To the reader: each result here is what a machine-learned model estimates the named functional would give, not a calculation or measurement. Some random noise has been added.

The short answer is that the ML-estimated HSE06 neutral-pair binding energy (positive when the pair is more stable than its separate neutral parts) for 3C-SiC containing P on the Si sublattice and Li substituting for Si as nearest neighbours is 2.8 eV.
For substitutional Ba on the Sn site directly beside a vacancy on the O sublattice in SnO, ML-estimated HSE06 gives the neutral-pair binding energy as 1.4 eV.
The pairwise binding energy for the first-neighbour pair formed by the F_O substitutional defect and the Ba-on-Hf substitution in HfO2 (Pca21) (remark: all defects neutral), according to ML-estimated HSE06, is 5.5 eV.
For As on the O sublattice with W at an interstitial site as its nearest neighbour in ZrSiO4 (I41/amd), ML-estimated HSE06 gives the binding energy (drop in energy from two distant neutral defects to one neutral pair) as about 4.7 eV.
